ML-r2SCAN gives the cubic Li6Hf2Co6Sn3Ir18(1 1 1) surface (Fm-3m, #225) a work function of 4.20 eV.

ML-HSE06 + SOC predicts that the GaAsP (87.5% P)/InGaP (50% In) heterojunction (substrate: GaAs(001)) (remark: this method failed a lab check) has a hole barrier from the first layer into the second of 0.23 eV.

ML-r²SCAN+rVV10 predicts that the tetragonal AgFe2GaS4(1 0 2) surface (I-42m, #121) has an ionization potential of 5.37 eV.

ML-r2SCAN predicts that Sc4InC2As (P-6m2) has a plasma frequency of 4.23 eV.

ML-r2SCAN predicts that a (0 1 0) slab of monoclinic BaPO2(AsO4) (P2_1/c, #14) (from the bulk band edges) has an ionization potential of 7.71 eV.

ML-r²SCAN+U predicts that monoclinic MnSiF6 (P2_1/c, #14) has a formation energy of -3.30 eV/atom.

ML-r2SCAN predicts that a Rh2P/c-BN(110) Schottky junction has an interface energy of 3.85 J/m².

ML-PBEsol gives cubic Ti5MnAlO10 (Fm-3m, #225) a bulk modulus of 204 GPa.

ML-HSE06 gives the O self-interstitial in monoclinic RbGdScO3 (Cm, #8) (remark: further charges may be stable) a transition level above valence band (0/-1) of 0.57 eV.

ML-r²SCAN+rVV10 gives the (221) surface of VCr2N2 (Cmcm) a surface energy of 2.30 J/m2.

ML-r²SCAN with HSE06 band edges gives Si on the P site in monoclinic Au3SnP7 (P2_1/m, #11) (remark: further charges may be stable) a transition level above valence band (0/-1) of 0.00 eV.

ML-r2SCAN predicts that LaTmTe4Br2O10 (P-1) has a static dielectric constant of 21.1.

ML-r²SCAN+rVV10 predicts that amorphous silicon zirconium strontium oxide (Si0.76Zr0.13Sr0.11O1.89) (remark: a learned potential made the glass) has a density of 2.87 g/cm³.

ML-r2SCAN predicts that the (110) surface of Cs3La2Ta3As6P14 (Pbcn) (from the bulk band edges) has an ionization potential of 4.10 eV.

ML-r²SCAN+rVV10 gives the rhombohedral SnSb2O4(11-20) surface (R3m, #160) a surface energy of 0.33 J/m2.

ML-r2SCAN predicts that a neutral vacancy on the O sublattice in orthorhombic CuSrTa2O7 (Immm, #71) (O-rich conditions) has a formation energy of 3.40 eV.

ML-r²SCAN+rVV10 with HSE06 band edges gives K on the Ba site in laurionite-type Ba(OH)I (remark: further charges may be stable) a transition level above valence band (0/-1) of 1.15 eV.

ML-r2SCAN predicts that orthorhombic ThFe2Co3 (Cmmm, #65) has a plasma frequency of 3.37 eV.

ML-r2SCAN predicts that the (210) surface of MoNiB2 (Pnma) has a surface energy of 2.49 J/m2.

ML-r2SCAN predicts that amorphous Fe-Zr-B (16 at.% Zr and 12 at.% B, balance Fe) (remark: a learned potential made the glass; the modulus is about 15% above a fully relaxed glass's) has a Young's modulus of 132 GPa.

ML-r²SCAN+rVV10 with HSE06 band edges predicts that the Ru(0001)/SnO2(100) (rutile type) interface has an electron barrier of 0.06 eV.

ML-r2SCAN gives the La_Sr–Sr_La double antisite in monoclinic SrLaHfScZn8 (Pm, #6) (charge: 0) an energy to exchange two nearby atoms of -0.23 eV.

an ML model of the study of adsorption in HSE06 (starting from r²SCAN's structures) predicts that the cubic V6PtSn(1 1 0) surface (Pm-3, #200) has an adsorption energy of H by HSE06 of -1.14 eV.

ML-r²SCAN+rVV10 predicts that the In(101)/B-terminated AlB2(0001) (aluminium diboride type) interface (remark: this method failed a lab check) has a work of separation of 1.54 J/m².